Properties predicted by machine learning for materials that may not exist (not simulated directly)

orthorhombic HfNaSi4 (Amm2)
functional: ML-DFT (r2SCAN)
light transmittance τv of a 10 nm layer: 25.1 %